Q: What does ML-HSE06 give for Mg_Cu in CuLaSe₂ in P2₁/c (remark: further charges may be stable)?
A: The ε(0/+) − Ev is 1.8 eV.

Task: estimate the ML-r2SCAN with hybrid band edges result for the interface between amorphous Zr₀.₉Al₀.₁O₁.₉₅ and single-layer WS₂ (remark: a learned potential made the glass; this method failed a lab check).
Answer: conduction band offset (CBO, Zr₀.₉Al₀.₁O₁.₉₅ relative to WS₂) 1.5 eV

Task: estimate the ML-r2SCAN+rVV10 result for Ca₂V₂O₇(101) on top of BaWO₄(101) (remark: this method failed a lab check).
Answer: work per unit area to separate the interface into two free surfaces 0.9 J m⁻²

Q: What does ML-r2SCAN give for AuCsK₂O₂ in Pnma?
A: The G is 11 GPa.

Q: What does ML-PBEsol give for Bi₃Pd in Im3̄?
A: The estimated electronic band gap is 0.0 eV.

Q: What does ML-r2SCAN give for BeCa₂O₆Sb in R3̄m?
A: The estimated electronic band gap is 0.0 eV.

Task: estimate the ML-r2SCAN+D4 result for the (120) surface of AsCoNi₁₄ in Amm2.
Answer: work function φ 4.8 eV

Q: What does ML-r2SCAN+rVV10 give for SSe₂Zn₃ in Cc (remark: without LO-TO splitting)?
A: The maximum zone-center phonon frequency (no LO-TO splitting) is 307 cm⁻¹.

Task: estimate the ML-r2SCAN with HSE06 band edges result for Cr_Zn in Ag₂S₄SnZn in I4̄ (remark: further charges may be stable).
Answer: ε(-/0) − Ev 1.8 eV

Task: estimate the ML-r2SCAN result for Er on In2AsP(001).
Answer: interface energy per unit area -3.5 J m⁻²

Task: estimate the ML-r2SCAN with hybrid band edges result for the interface between amorphous Nb₂Zr₂O₉ and single-layer WSe₂ (remark: a learned potential made the glass; this method failed a lab check).
Answer: conduction band offset (CBO, Nb₂Zr₂O₉ relative to WSe₂) 0.0 eV

Q: What does ML-r2SCAN with HSE06 band edges give for F on O's site in MgNb2O6 in Pbcn (remark: further charges may be stable)?
A: The ε(0/+) − Ev is 4.0 eV.

Q: What does ML-r2SCAN+rVV10 give for the interface between Al(001) and Sr-terminated orthorhombic perovskite-structured SrHfO₃(101) (remark: this method failed a lab check)?
A: The reversible work per unit area to separate the interface into two free surfaces is 1.2 J m⁻².

Task: estimate the ML-r2SCAN result for BaCuS₂SeY in Cmcm.
Answer: static relative permittivity 14

Q: What does ML-HSE06 give for AuBi₇C₁₆O₄₈ in P1̄?
A: The estimated electronic band gap is 2.0 eV.

Q: What does ML-r2SCAN+rVV10 give for CoSi(100) on top of cubic ZnS(110) (remark: this method failed a lab check)?
A: The work per unit area to separate the interface into two free surfaces is 1.0 J m⁻².